Rough figures, taken from calculations and perturbed at random.

The approximate r2SCAN data give the Qd for diffusion of Nb-site Ga via Nb vacancies in niobium metal (Im-3m, bcc) as 3.04 eV.
Note on Nb migration by the vacancy mechanism in Al (Fm-3m, fcc, on Al's site, paired with a vacancy of Al): Qd with approximate r2SCAN is 2.76 eV.
In approximate r2SCAN, the Qd associated with diffusion of Ta-site Mg via Ta vacancies in tantalum metal (Im-3m, bcc) is about 3.61 eV.
Approximate r2SCAN puts the Qd for Ta migration by the vacancy mechanism in Ru (P63/mmc, hcp, on Ru's site, paired with a vacancy of Ru) at 5.1 eV.
Note on diffusion of Pt-site Al via Pt vacancies in platinum (Fm-3m, fcc): Qd with approximate r2SCAN is about 2.3 eV.
For Ni migration by the vacancy mechanism in Rh (Fm-3m, fcc, on Rh's site, paired with a vacancy of Rh), the Qd at the approximate r2SCAN level of theory is 3.30 eV.
With approximate r2SCAN, the Qd for diffusion of Co-site Ta via Co vacancies in cobalt (P63/mmc, hcp) is about 1.9 eV.
Estimated Qd for Si migration by the vacancy mechanism in Ag (Fm-3m, fcc, on Ag's site, paired with a vacancy of Ag) (approximate r2SCAN): 1.05 eV.
For diffusion of Ta-site Mo via Ta vacancies in tantalum metal (Im-3m, bcc), we find the approximate r2SCAN Qd to be 4.57 eV.
Next is Zr migration by the vacancy mechanism in Ag (Fm-3m, fcc, on Ag's site, paired with a vacancy of Ag), where approximate r2SCAN puts the Qd at 1.18 eV.
